Approximate values: calculated results with some random noise added.

Question: For the As_Ge–O_i complex in α-Ge, what is the binding energy (positive if they attract) (between neutral defects) in approximate DFT-HSE06? Answer: about 0.5 eV.
In this work, the binding energy (positive if they attract) (between neutral defects) for the Ga_Si–Hf_Si complex in alpha-quartz SiO2 (P3_221, No. 154) (remark: Ga_Si–Hf_Si(0) has rearranged away from the named sites) at the approximate DFT-HSE06 level is about 0.15 eV.
The binding energy (positive if they attract) (between neutral defects) that approximate DFT-HSE06 assigns to the N_P–Zn_In complex in zinc-blende InP is -0.8 eV.
The entry for the Zn_Al–V_N complex in wurtzite AlN records the approximate DFT-HSE06 binding energy (positive if they attract) (between neutral defects) as 4.83 eV.
Note on the Y_La–V_La complex in A-La2O3 (remark: the host may rearrange around Y_La–v_La(0); the host may rearrange around v_La(0)): binding energy (positive if they attract) (between neutral defects) with approximate DFT-HSE06 is -0.5 eV.
The approximate DFT-HSE06 result for the binding energy (positive if they attract) (between neutral defects) of the Al_Mg–Sc_Mg complex in MgO (Fm-3m, No. 225) is 0.5 eV.
The approximate DFT-HSE06 binding energy (positive if they attract) (between neutral defects) for La on Hf's site next to Nb on Hf's site in monoclinic HfO2 (P21/c) is 2.91 eV.
Approximate DFT-HSE06 puts the binding energy (positive if they attract) (between neutral defects) for C on Al's site next to Ca on Al's site in α-Al2O3 (R-3c) at 5.06 eV.
Within approximate DFT-HSE06, the binding energy (positive if they attract) (between neutral defects) for N on O's site next to Sc on Hf's site in monoclinic HfO2 (P21/c) comes to 1.7 eV.
Evaluating the binding energy (positive if they attract) (between neutral defects) for the Sb_Si–Si_i complex in diamond cubic Si with approximate DFT-HSE06 gives about 0.02 eV.
Entry for Re on W's site next to interstitial H in 2H-WSe2 (P63/mmc) (remark: the donor level of Re_W is probably too deep): approximate DFT-HSE06 binding energy (positive if they attract) (between neutral defects) = 0.96 eV.
